| compound | space group | case | theory | isotopically pure lattice thermal conductivity [W/(m K)] |
|---|---|---|---|---|
| hexagonal CsNdTe2 | P63/mmc | at 300 kelvin | ML-r2SCAN | 1.80 |